{"formula": "Bi3Sn3W23", "sg": "#99", "case": "(110) slab", "xc": "ML-r2SCAN+rVV10", "γ_surf [J m-2]": 2.1}
{"formula": "Ga3AgAs2Se2", "sg": "#115", "case": "substitutional P impurity at the As site (P_As)", "xc": "ML-HSE06", "remark": "further charges may be stable", "(0/-1) thermodynamic transition level above the valence band edge [eV]": 1.2}
{"formula": "LaZn4/c-BN (001) interface", "xc": "ML-r2SCAN with HSE06 band edges", "remark": "this method failed a lab check", "electron barrier height [eV]": 3.3}
{"formula": "GeSiS4", "sg": "I-4", "case": "Mn on Ge's site, in the growth that favours it most", "xc": "ML-r2SCAN with HSE06 band edges", "remark": "further charges may be stable", "defect formation energy E^f for a mid-gap Fermi level [eV]": 1.1}
{"formula": "Na2Bi2Se3O9F2", "sg": "#8", "case": "F vacancy hopping, ion charge: -1, path: the easiest", "xc": "ML-r2SCAN on a learned potential's paths", "activation energy for migration [eV]": 0.5}
{"formula": "ZnBeSi2P4", "sg": "#82", "case": "substitutional vanadium impurity at the Be site, under the most favorable growth conditions for the defect", "xc": "ML-r2SCAN with HSE06 band edges", "remark": "further charges may be stable", "defect formation energy E^f for a mid-gap Fermi level [eV]": 1.3}
{"formula": "Nb4Ru3O14", "sg": "#136", "xc": "ML-r2SCAN", "estimated band gap [eV]": 0.0}
{"formula": "As2Po2Te", "sg": "#166", "xc": "ML-r2SCAN+rVV10", "plasma frequency ωp [eV]": 2.1}
{"formula": "SrMg2Sb2 (0001) grown on Cs2HgO2 (110)", "xc": "ML-r2SCAN+rVV10 with HSE06 band edges", "valence-band edge of SrMg2Sb2 above that of Cs2HgO2 [eV]": 2.8}
{"formula": "InF2", "sg": "C2/c", "case": "(111) surface, from the bulk band edges", "xc": "ML-r2SCAN", "E_vac − E_VBM [eV]": 5.3}
{"formula": "FeLaTeO6", "sg": "#149", "case": "La vacancy hopping, ion charge: 3, path: the easiest", "xc": "ML-r2SCAN+U on a learned potential's paths", "activation energy for migration [eV]": 2.8}
{"formula": "Ag6La5Sr", "sg": "#65", "xc": "ML-r2SCAN", "rigidity modulus [GPa]": 18}
{"formula": "Mg4Ag2Rh5", "sg": "Pm-3m", "case": "(110) surface", "xc": "ML-r2SCAN", "work function φ [eV]": 4.4}
{"formula": "V5In2Tl2", "sg": "#46", "xc": "ML-r2SCAN+rVV10", "plasma frequency ωp [eV]": 1.6}
{"formula": "YMg3Au", "sg": "P21/m", "xc": "ML-r2SCAN", "plasma frequency ωp [eV]": 3.8}
{"formula": "Zr", "sg": "#229", "case": "dilute-limit Mo incorporation", "xc": "ML-r2SCAN", "solution enthalpy referenced to the pure solute element [eV]": 0.9}